| compound | space group | method | charge-current spin polarization P<sub>j</sub> [%] |
|---|---|---|---|
| NbNiRhGa | P21/c | ML-r²SCAN | 16 |